ErRh2B2C (I4/mmm)
functional: ML-DFT (r2SCAN)
bulk modulus: 212 GPa

Cu2CoMn3(NbO4)6 (P1)
functional: ML-r²SCAN+U
hole mass: 10.8 m_e

Ba2Ho2Cu2Ti2O11 (Pmc21)
functional: ML-r²SCAN+U
shear modulus: 74 GPa

Mg6Bi6Sb5P5 (I-42d)
functional: ML-DFT (r2SCAN)
electronic permittivity by r2SCAN: 13.8

amorphous Sn53Se47
functional: ML-r²SCAN with HSE06's shift
remark: a learned potential made the glass; this method failed a lab check
estimated Tauc gap: 0.59 eV

Ru3Re/a-SiO2
functional: ML-DFT (r2SCAN)
remark: a learned potential made the glass
unrelaxed work of separation: 0.93 J/m²

UH8C6O6 (I-4), at a temperature of 300 K
functional: ML-DFT (r2SCAN)
isotopically pure lattice thermal conductivity: 1.56 W/(m K)

(211) YCoAl4 surface (Pmma)
functional: ML-DFT (r2SCAN)
work function: 4.15 eV

MgTiSe3O6 (C2/c)
functional: ML-r²SCAN, quasi-harmonic to first order
mean linear thermal expansion at 300 K by r2SCAN: 11.4 10⁻⁶/K

Al0.125Ga0.875As/AlP on GaP(001)
functional: ML-HSE06+SOC
remark: this method failed a lab check
hole barrier from the first layer into the second: 1.26 eV

melt-quenched amorphous Te25B7.5Ta1.7O65.7
functional: ML-r²SCAN+rVV10
remark: a learned potential made the glass
density: 5.25 g/cm³

Mo(110) on top of MnP-type PtSi(210)
functional: ML-r²SCAN+rVV10
remark: this method failed a lab check
work of separation: 3.75 J/m²

CaHfO3 (Pnma), (101) surface, from the bulk band edges
functional: ML-DFT (r2SCAN)
ionization energy: 5.92 eV

Zr (zirconium) (P63/mmc), dilute solid solution of erbium
functional: ML-DFT (r2SCAN)
heat of solution from its element: 0.24 eV

(011) AlCr4P4OsPd surface (C222)
functional: ML-r²SCAN+rVV10
surface energy: 1.72 J/m2

Sr3Nb2O2(VO4)4 (P-1), Vac_O, at the allowed chemical potentials that minimize its formation energy
functional: ML-r²SCAN with HSE06 band edges
remark: further charges may be stable
formation energy with Fermi level in mid gap: -0.71 eV

melt-quenched amorphous gallium-arsenic-antimony-tellurium (8 at.% Ga, 13 at.% As, 12 at.% Sb and 67 at.% Te)
functional: ML-hybrid DFT (HSE06)
remark: a learned potential made the glass
estimated gap without tail states: 1.24 eV

(101) SrGeS3 surface (P42/m), from the bulk band edges
functional: ML-hybrid DFT (HSE06)
ionization energy: 6.46 eV

Si18H16N2In2 (P-1)
functional: ML-hybrid DFT (HSE06)
estimated band gap: 2.12 eV

cubic ZnSe(110) with a body-centered cubic Li(100) overlayer
functional: ML-r²SCAN+rVV10
remark: this method failed a lab check
work of separation: 1.29 J/m²

interface between YRh5 and O-terminated diamond(111)
functional: ML-DFT (r2SCAN)
interface energy: -3.12 J/m²

trigonal BaMg2As2(0001) with a hexagonal ScAl3C3(10-10) overlayer, coincidence cell 2
functional: ML-r²SCAN+rVV10
remark: this method failed a lab check
work of separation: 1.17 J/m²

trirutile-type MgTa2O6(101) with a rock-salt NbN(100) overlayer
functional: ML-r²SCAN+rVV10
remark: this method failed a lab check
work of separation: 1.36 J/m²

amorphous zirconium-calcium-hafnium-copper (38 at.% Zr, 27 at.% Ca, 25 at.% Hf and 10 at.% Cu)
functional: ML-DFT (r2SCAN)
remark: a learned potential made the glass
density: 6.07 g/cm³